Ba₃Pt₂As₄ (C2/m, #12) / ML-r2SCAN+rVV10 / G: 33.1 GPa
TiSi₂N₄ (P4₁22, #91) / ML-r2SCAN meta-GGA / G: 182 GPa